Estimated by a model fitted to DFT

hafnium dioxide [Pca2_1, no. 29], vacant O site paired with a vanadium interstitial defect / ML-predicted HSE06 / E_bind for (Va_O–vanadium_i)′ from Va_O× + vanadium_i′ (energy released on pairing): 1.34 eV
h-BN, O in place of one N atom beside Cd replacing a B atom / ML-estimated HSE06 / binding energy (attraction positive) for Cd_B(0) + O_N(+1) → Cd_B–O_N(+1): 1.97 eV
4H-SiC, Al-on-Si substitution as a nearest neighbour of Al at a site normally held by C / surrogate HSE06 / fixed-charge binding energy (q = 0): 1.03 eV
silicon, nearest-neighbour pair of Au at a site normally held by Si and the N interstitial / ML-HSE06 / neutral binding energy: 1.46 eV